Approximate values from a learned model for real and hypothetical materials (not simulated directly).

Calculations on CdS(0001) covered by Ti<sub>3</sub>AlC<sub>2</sub> with ML-r²SCAN yield an interfacial energy of -2.2 J/m².

Calculations on InGaP<sub>2</sub>(110) covered by VRh<sub>3</sub> with ML-r²SCAN yield an interfacial energy of 0.0 J/m².

Calculations on Ga<sub>2</sub>AsP(001) covered by Rh<sub>2</sub>Ge with ML-r²SCAN yield an interfacial energy of 0.7 J/m².

With ML-r²SCAN, we obtain for 4H-SiC(000-1) covered by Rh<sub>2</sub>Si an interfacial energy of 1.4 J/m².